Rough figures, taken from calculations and perturbed at random

Q: What does approximate HSE06 hybrid DFT give for Si on Hf's site next to Si on Hf's site in monoclinic HfO2 in P21/c?
A: The complex binding energy for Si_Hf^0 + Si_Hf^1+ → (Si_Hf–Si_Hf)^1+ (> 0 is attractive) is 0.97 eV.

Task: estimate the approximate HSE06 hybrid DFT result for As on Si's site next to Cl on C's site in 4H-SiC in P63mc.
Answer: complex binding energy for As_Si^1+ + Cl_C^0 → (As_Si–Cl_C)^1+ (> 0 is attractive) 0.97 eV

Q: What does approximate HSE06 hybrid DFT give for a carbon dopant on an oxygen site adjacent to a titanium dopant on a gallium site in beta-Ga2O3?
A: The (1+/1-) defect level above the top of the valence band is 3.69 eV.

Q: What does approximate HSE06 hybrid DFT give for a gallium dopant on an aluminum site adjacent to a lanthanum dopant on an aluminum site in alpha-Al2O3 in R-3c, no. 167?
A: The complex binding energy for Ga_Al^0 + La_Al^2+ → (Ga_Al–La_Al)^2+ (> 0 is attractive) is -0.26 eV.